Au$_2$N$_4$SnSr (I222) was studied in ML-r2SCAN+rVV10 and r2SCAN, where its max. longitudinal piezo voltage constant g equals 52 mV m/N. Bi$_2$Li$_6$Nb$_3$S$_6$Te (P6$_3$mc) was studied in ML-r2SCAN+rVV10, where its cohesion energy equals 4.33 eV per atom. Within ML-r2SCAN with HSE06 band edges, a H interstitial in CHf$_3$O$_4$ (R$\bar{3}$m) (in the growth that favours it most) (remark: further charges may be stable) is found to have a defect formation energy at the valence band maximum (q = -1) of 3.31 eV. the (011) La$_4$O$_9$Sc$_2$ surface (P2$_1$/c) (from the bulk band edges) was studied in ML-DFT (r2SCAN), where its electron affinity equals 0.84 eV.